Surrogate-model predictions

Task: estimate the estimated r2SCAN+rVV10 result for P63/mmc Ho(0001) on P6/mmm HfB2(0001).
Answer: work of separation 4.71 J/m^2

Task: estimate the estimated r2SCAN+rVV10 result for the YGe(001)/PrMg(110) interface.
Answer: work of separation 1.6 J/m^2

Q: What does estimated r2SCAN+rVV10 give for the TiSi(001)/Ti₆Ge₅(011) interface?
A: The work of separation is 2.91 J/m^2.

Q: What does estimated r2SCAN+rVV10 give for the Y₃Ge₅(001)/tetragonal YSi₂(001) interface?
A: The work of separation is 2.04 J/m^2.

Q: What does estimated r2SCAN+rVV10 give for the ScAl₃N₄(010) [wurtzite (11-20)]/CdP₂(100) interface?
A: The work of separation is 1.06 J/m^2.

Q: What does estimated r2SCAN+rVV10 give for the V(100)/Mg₃NF₃(100) interface (remark: this method failed a lab check: work of separation)?
A: The work of separation is 2.61 J/m^2.

Task: estimate the estimated r2SCAN+rVV10 result for P63/mmc Tm(0001) on P4/nmm SrHBr(001) (remark: this method failed a lab check: work of separation).
Answer: work of separation 0.68 J/m^2

Task: estimate the estimated r2SCAN+rVV10 result for Im-3m Ta(110) on Fm-3m ThN(111).
Answer: work of separation 3.38 J/m^2

Q: What does estimated r2SCAN+rVV10 give for the A15 W(111)/Bi₂Te₂S(0001) interface (remark: this method failed a lab check: work of separation)?
A: The work of separation is 2.54 J/m^2.

Task: estimate the estimated r2SCAN+rVV10 result for the Si(100)/CsAu(100) interface.
Answer: work of separation 1.62 J/m^2

Task: estimate the estimated r2SCAN+rVV10 result for the Hf(101̄0)/tetragonal YSi₂(103) interface.
Answer: work of separation 3.17 J/m^2

Task: estimate the estimated r2SCAN+rVV10 result for the Zr₅Te₆(101̄0)/YPO₄(100) interface (remark: this method failed a lab check: work of separation).
Answer: work of separation 0.53 J/m^2